Estimated by a model fitted to DFT

When In on Mo's site next to Re on Mo's site in molybdenite (MoS2) (space group P63/mmc) is calculated with ML-estimated HSE06, the reaction energy gain for In_Mo(-1) + Re_Mo(+1) → In_Mo–Re_Mo(0) is 0.43 eV.

When Si on O's site next to Ta on Hf's site in HfZrO4 (space group Pc) (an ordered alloy) is calculated with surrogate HSE06, the binding energy (positive if they attract) (between neutral defects) is 2.23 eV.

When Cu_Be–V_Be pair carrying total charge -3 in BeO (wurtzite) is calculated with ML-estimated HSE06, the activation energy for migration is 1.81 eV.

When hafnium substituting for gallium paired with indium substituting for gallium in wurtzite GaN is calculated with surrogate HSE06, the complex binding energy with E_F at the valence band's top is 0.02 eV.

We ran ML-HSE06 on a complex of substitutional Ge on the Cu site and Mn at a site normally held by Cu at nearest-neighbour separation in Cu2O (space group Pn-3m) and found that its binding energy for Ge_Cu(0) + Mn_Cu(0) → Ge_Cu–Mn_Cu(0) is 0.43 eV.

We ran ML-estimated HSE06 on a Fe atom at an interstitial site beside S in place of one As atom in zinc-blende GaAs (remark: shallow levels aren't counted) and found that its energy of the +2/+1 transition above the valence band top is 0.32 eV.

When a Li_i interstitial beside scandium substituting for silicon in α-quartz SiO2 is calculated with ML-predicted HSE06, the complex binding energy with E_F at the conduction band's bottom is 0.01 eV.

When substitutional Ni on the Al sublattice next to substitutional Zn on the Al sublattice in zinc-blende AlAs is calculated with ML-HSE06, the stabilization energy of the pair in Ni_Al(+1) + Zn_Al(-1) → Ni_Al–Zn_Al(0) is 0.32 eV.

When interstitially diffusing S [+2] in zinc-blende GaSb is calculated with surrogate r2SCAN, the migration enthalpy is 1.02 eV.

When a nearest-neighbor pair of Cl in place of one P atom and Al substituting for In in zinc-blende InP is calculated with estimated HSE06 (remark: shallow levels aren't counted), the +1/0 ionization level above the VBM is 1.08 eV.

When Al on C's site next to Se on C's site in 4H-SiC is calculated with surrogate HSE06, the binding energy (positive if they attract) (Al_C(0) + Se_C(+2) → Al_C–Se_C(+2)) is 0.31 eV.

We ran ML-estimated HSE06 on the 1NN complex of a single H interstitial with interstitial H in bixbyite Y2O3 and found that its charge-conserving binding energy for H_i(+1) + H_i(+1) → H_i–H_i(+2) is -0.22 eV.